Estimated by a model fitted to DFT

Task: estimate the surrogate HSE06 result for an As atom occupying a Ga lattice site next to a Li atom occupying a Ga lattice site in monoclinic gallium oxide.
Answer: pairing energy (As<sub>Ga</sub><sup>0</sup> + Li<sub>Ga</sub><sup>2-</sup> -> (As<sub>Ga</sub>–Li<sub>Ga</sub>)<sup>2-</sup>, isolated defects minus complex) 0.23 eV

Task: estimate the ML-HSE06 result for Si on Hf's site next to interstitial N in HfO2 (Pca21).
Answer: pairing energy (Si<sub>Hf</sub><sup>2-</sup> + N<sub>i</sub><sup>-</sup> -> (Si<sub>Hf</sub>–N<sub>i</sub>)<sup>3-</sup>, isolated defects minus complex) 0.57 eV

Task: estimate the surrogate HSE06 result for a Se atom occupying a N lattice site next to a Si atom occupying an Al lattice site in wurtzite aluminum nitride (remark: shallow levels aren't counted).
Answer: (+/0) CTL above the VBM 4.33 eV

Task: estimate the ML-estimated HSE06 result for a Re atom occupying a Ti lattice site next to an Y atom occupying a Ti lattice site in anatase (titanium dioxide) (remark: shallow levels aren't counted).
Answer: (+/0) CTL below the CBM 0.51 eV

Task: estimate the ML-predicted HSE06 result for Br on O's site next to interstitial O in α-quartz SiO2 (P3221) (remark: shallow levels aren't counted).
Answer: (+/0) CTL above the VBM 2.07 eV

Q: What does ML-HSE06 give for Ti on Si's site next to Ti on Si's site in β-Si3N4 (P63/m)?
A: The pairing energy (Fermi energy at the valence band edge, isolated defects minus complex) is 0.09 eV.

Task: estimate the estimated HSE06 result for a Sn atom occupying a Zn lattice site next to interstitial N in B4 zinc oxide (remark: shallow levels aren't counted).
Answer: (2+/+) CTL above the VBM 0.46 eV

Q: What does estimated HSE06 give for a Na atom occupying a Zr lattice site next to an O vacancy in m-zirconia?
A: The pairing energy (Fermi level at the host's own trapped hole's level, isolated defects minus complex) is 0.44 eV.

Task: estimate the ML-estimated HSE06 result for a Nb atom occupying a La lattice site next to interstitial N in rhombohedral perovskite lanthanum aluminate.
Answer: pairing energy (Nb<sub>La</sub><sup>2+</sup> + N<sub>i</sub><sup>3+</sup> -> (Nb<sub>La</sub>–N<sub>i</sub>)<sup>5+</sup>, isolated defects minus complex) 0.21 eV

Q: What does estimated HSE06 give for a Fe atom occupying an Al lattice site next to a Li atom occupying an Al lattice site in α-alumina (remark: shallow levels aren't counted)?
A: The (3+/2+) CTL above the VBM is 0.08 eV.

Task: estimate the surrogate r2SCAN result for migration of the W<sub>Be</sub>–V<sub>Be</sub> pair in wurtzite beryllium oxide (P6<sub>3</sub>mc) (-2 charge state).
Answer: migration barrier 2.45 eV

Task: estimate the ML-predicted HSE06 result for Bi diffusing interstitially in zinc-blende ZnSe (F-43m) (+1 charge state).
Answer: migration barrier 0.86 eV

Q: What does ML-r2SCAN give for migration of the La<sub>Si</sub>–V<sub>Si</sub> pair in 4H-silicon carbide (P6<sub>3</sub>mc) (+1 charge state)?
A: The migration barrier is 5.86 eV.

Task: estimate the ML-predicted HSE06 result for a W atom occupying a Si lattice site next to a Si vacancy in sinoite (disilicon dinitride oxide).
Answer: pairing energy (neutral defects, isolated defects minus complex) 3.74 eV

Task: estimate the estimated HSE06 result for B on Ge's site next to Zn on Ge's site in zinc-blende SiGe (F-43m) (an ordered alloy).
Answer: pairing energy (neutral defects, isolated defects minus complex) -0.54 eV

Q: What does surrogate HSE06 give for a Mg atom occupying a La lattice site next to a N atom occupying an O lattice site in hexagonal lanthanum oxide?
A: The pairing energy (Mg<sub>La</sub><sup>+</sup> + N<sub>O</sub><sup>5+</sup> -> (Mg<sub>La</sub>–N<sub>O</sub>)<sup>6+</sup>, isolated defects minus complex) is 2.3 eV.

Q: What does ML-estimated r2SCAN give for Ag diffusing interstitially in wurtzite gallium nitride (P6<sub>3</sub>mc) (+1 charge state)?
A: The migration barrier is 0.75 eV.

Q: What does ML-HSE06 give for migration of the Fe<sub>Sc</sub>–V<sub>Sc</sub> pair in bixbyite scandium oxide (Ia-3) (-3 charge state)?
A: The migration barrier is 2.3 eV.

Task: estimate the ML-predicted HSE06 result for Cl on S's site next to interstitial C in zinc-blende ZnS (F-43m).
Answer: pairing energy (neutral defects, isolated defects minus complex) 1.84 eV

Q: What does ML-predicted HSE06 give for Fe on B's site next to Na on B's site in BN (F-43m) (remark: shallow levels aren't counted)?
A: The (-/2-) CTL above the VBM is 2.72 eV.

Q: What does surrogate HSE06 give for a C atom occupying a P lattice site next to a Ta atom occupying a Ga lattice site in zinc-blende gallium phosphide (F-43m)?
A: The pairing energy (C<sub>P</sub><sup>-</sup> + Ta<sub>Ga</sub><sup>2+</sup> -> (C<sub>P</sub>–Ta<sub>Ga</sub>)<sup>+</sup>, isolated defects minus complex) is 0.94 eV.

Task: estimate the ML-HSE06 result for the Hf self-interstitial next to interstitial Li in ordered Hf<sub>0.5</sub>Zr<sub>0.5</sub>O<sub>2</sub> (Pc) (ordered alloy structure) (remark: shallow levels aren't counted).
Answer: (-/3-) CTL above the VBM 5.37 eV

Task: estimate the surrogate HSE06 result for a F atom occupying an O lattice site next to interstitial Cu in magnesium oxide (MgO) (Fm-3m) (remark: shallow levels aren't counted).
Answer: (3+/2+) CTL above the VBM 1.9 eV

Q: What does ML-predicted HSE06 give for a La atom occupying an Al lattice site next to interstitial H in zinc-blende aluminum arsenide (F-43m)?
A: The pairing energy (La<sub>Al</sub><sup>0</sup> + H<sub>i</sub><sup>+</sup> -> (La<sub>Al</sub>–H<sub>i</sub>)<sup>+</sup>, isolated defects minus complex) is 0.42 eV.